ML-HSE06 with spin-orbit coupling where it matters, over all directions gives magnesium tantalum arsenide (Mg2TaAs3) (space group Cmc2_1) a mean electron mass of 0.68 electron masses.

ML-r²SCAN+rVV10 gives lithium lead protactinium sulfide (LiPb2PaS5) (space group C2/c) a mean electron mass of 10.5 electron masses.

ML-r²SCAN+U predicts that Fe2SiH16Os3 (space group R-3c) has a mean electron mass of 2.37 electron masses.

ML-r²SCAN+U predicts that Zr2CrFeAs2O12 (space group P-31c) has a mean electron mass of 9.7 electron masses.

ML-r²SCAN+rVV10 predicts that Ba7As4O (space group C2/m) has a mean electron mass of 0.58 electron masses.

ML-r²SCAN+U+rVV10 gives sodium thallium uranium chloride (NaTlUCl6) (space group P-31c) a mean electron mass of 31 electron masses.

ML-r²SCAN gives Tl2PdF4 (space group C2/m) a mean electron mass of 1.58 electron masses.

ML-r²SCAN+rVV10 predicts that V6Cu5P4H20O20 (space group P-4m2) has a mean electron mass of 9.6 electron masses.

ML-r²SCAN predicts that SrSbO2I (space group Cmcm) has a mean electron mass of 0.70 electron masses.

ML-r²SCAN+rVV10 predicts that HoH3IN3O2 (space group I-4) has a mean electron mass of 1.62 electron masses.

ML-r²SCAN+U gives strontium samarium nickel oxide (SrSm2NiO5) (space group Immm) a mean electron mass of 0.76 electron masses.

ML-r²SCAN+U gives Cs2RbCeF6 (space group Fm-3m) a mean electron mass of 0.53 electron masses.